Learned estimates of DFT results for real and hypothetical materials (not calculations)

We ran ML-r2SCAN+rVV10 on a-Se₀.₆₆Ge₀.₂₅Ga₀.₀₉ (remark: a learned potential made the glass) and found that its energy of formation is -0.3 eV atom⁻¹.
We ran ML-r2SCAN meta-GGA on ordered Ge₀.₂Si₀.₈C (#82) and found that its bulk elastic modulus is 220 GPa.
When LaNO₄ (#86) is calculated with ML-r2SCAN meta-GGA, the predicted band gap is 3.9 eV.
We ran ML-r2SCAN meta-GGA on Zr2Sn9S (P4/mmm) and found that its plasma frequency ωp is 4.4 eV.
We ran ML-HSE06 hybrid DFT on an O monovacancy (V_O) in TlSc₁₅Ta₁₆O₆₄ (#5) (remark: further charges may be stable) and found that its (0/-1) thermodynamic transition level above the valence band edge is 4.0 eV.
We ran ML-r2SCAN+U on a (001)-oriented PbMn(PO₄)₂ surface (#2) and found that its surface energy σ is 0.5 J/m².
When paired V-on-Mg and Mg-on-V antisites in MgV₂O₃ (#164) (charge: 0) is calculated with ML-r2SCAN meta-GGA, the antisite pair formation energy (nearby sites) is 1.4 eV.
We ran ML-r2SCAN with HSE06 band edges on H-terminated diamond(001) covered by Mg (remark: this method failed a lab check) and found that its electron injection barrier is 4.8 eV.
When TiGa₂Sb₄Te₁₁ (#2) is calculated with ML-r2SCAN+rVV10, the modulus of elasticity in shear is 13 GPa.
When cubic Si(100) covered by cubic ZnS(100), coincidence cell 2 is calculated with ML-r2SCAN+rVV10 with HSE06 band edges, the valence band lineup (ZnS measured from Si) is -1.4 eV.
When amorphous C56H31Hf13 at 1.798 g/cm³ is calculated with ML-r2SCAN+rVV10 (remark: a learned potential made the glass), the energy of formation is 0.0 eV atom⁻¹.
When ZrSn₂Se₄ (#55) is calculated with ML-r2SCAN+rVV10, the ΔHf is -0.9 eV atom⁻¹.
When RbAg₂IBr₂ (#11) is calculated with ML-r2SCAN+rVV10, the conduction-band effective mass is 0.4 m0.
When Hg3VSe4 (P-43m) is calculated with ML-r2SCAN+rVV10, the ΔHf is -0.3 eV atom⁻¹.
When a-Si₀.₅₅Mg₀.₂₁Y₀.₁₇Sc₀.₀₇O₁.₆₇ is calculated with an ML model of a learned potential, the ρ is 3.1 g/cm³.
When a La-for-Y substitution (La_Y) in yttrium borate (#62) (at the chemical potential limit most favorable to the defect) is calculated with ML-r2SCAN with HSE06 band edges (remark: further charges may be stable), the formation energy (EF = Eg/2) is 0.4 eV.